Neural-network predictions for real and hypothetical materials (not simulated directly).

Compound	Symmetry	System	Functional	Remark	Result
amorphous Ta59Se41	-	-	ML-r²SCAN with HSE06's shift	a learned potential made the glass; this method failed a lab check	predicted Tauc-plot optical bandgap 2.4 eV
Ti2OAs2	P-1	-	ML-r²SCAN+rVV10	-	predicted bandgap 0.0 eV
Al2FeMn	P4/mmm	pair of Fe_Al and Al_Fe antisite defects, charge: 0	ML-r2SCAN	-	E_f (close antisite pair) 1.0 eV
Cr2CaFeN	P4/mmm	-	ML-r2SCAN	-	bulk modulus 101 GPa
Na3B3O8H4	Cc	-	ML-r2SCAN	-	shear modulus of elasticity 23 GPa
Sc4Sr3Ba3S12	P-1	-	ML-r2SCAN	without LO-TO splitting	maximum zone-center phonon frequency (no LO-TO splitting) 369 1/cm
Ti2LiI6	P-1	-	ML-r²SCAN+U+rVV10	-	average electron effective mass 8 mₑ
bilayer Cr3Te4	-	-	ML-r²SCAN+rVV10	this method failed a lab check	work of adhesion 0.39 J m-2
Ti3ZrZn4N8	P3m1	-	ML-r²SCANh	without LO-TO splitting	maximum zone-center phonon frequency (no LO-TO splitting) 747 1/cm
TaTmB4	P-1	(120) slab	ML-LDA	-	surface energy σ 2.9 J m-2
NdFr3Br6	R-3	(11-20) slab	ML-r²SCAN+rVV10	4f levels left out	ionization potential (IP) 6.1 eV
amorphous SiO2/HfO2 with an oxide layer of 75% Lu and 25% Yb	-	-	ML-r2SCAN	a learned potential made the glass; this method failed a lab check; the HfO2 is largely crystalline	threshold voltage shift ΔVth -0.26 V